Surrogate-model predictions

{"formula": "magnesium oxide", "case": "nitrogen-barium pair (NO–BaMg)", "xc": "estimated HSE06", "pair binding energy (> 0 is attractive) for Ba(Mg)^× + N(O)^• -> (Ba(Mg)–N(O))^• [eV]": 0.89}
{"formula": "h-boron nitride", "sg": "No. 194", "case": "copper-carbon pair (Cu(i)–C(B))", "xc": "estimated HSE06", "remark": "shallow levels aren't counted", "acceptor level (0/-) below Ec [eV]": 0.47}